# A fitted model's guesses (not calculations)

| formula | symmetry | case | theory | remark | result |
|---|---|---|---|---|---|
| RhAu7In2Sn2 | I4/mmm | - | ML-DFT (r2SCAN) | - | −ε′/ε″ (633 nm) 0.86 |
| amorphous B48As17Se35 | - | - | ML-r²SCAN+rVV10 | a learned potential made the glass | mean number of nearest neighbours 4.0 |
| SrCu2Pt2O7 | Pnma | - | ML-r²SCAN+U | - | ferromagnetic stabilization energy relative to the lowest competing magnetic order -13 meV per magnetic atom |
| La2Ga5Co2Cu3Ni2 | F-43m | - | ML-DFT (r2SCAN) | - | widest gap in the phonon density of states 7 cm⁻¹ |
| Cs2KTaTe4 | I-42m | - | ML-r²SCAN+rVV10 shifted to the HSE06 gap | - | direct optical absorption coefficient α at λ = 589 nm 1.7 per μm |
| LaPSe2S2 | P-1 | at 300 K | ML-r²SCAN+rVV10 | - | lattice thermal conductivity including grain-boundary scattering (100 nm grains) 1.06 W/mK |
| Mo2Rh3Au3 | Pmmm | - | ML-DFT (r2SCAN) | - | Debye velocity 2.55 km/s |
| Mg31VSe16S16 | C2 | - | ML-DFT-LDA | - | Young's modulus of elasticity 57 GPa |
| Pb3Fe2Ge3O12 | Ia-3d | - | ML-r²SCAN+U | - | transverse sound velocity 2.88 km/s |
| AlCuSn | P63mc | - | ML-DFT (r2SCAN) | - | stiffness coefficient c12 66 GPa |
| BiTa3(PO4)6 | R3 | - | ML-DFT (r2SCAN) | - | longitudinal piezoelectric d constant maximised over direction 2.7 pC/N |
| Ca4Ag3BiIrO12 | P1 | - | ML-DFT (r2SCAN) | - | bulk modulus divided by modulus of rigidity 2.83 |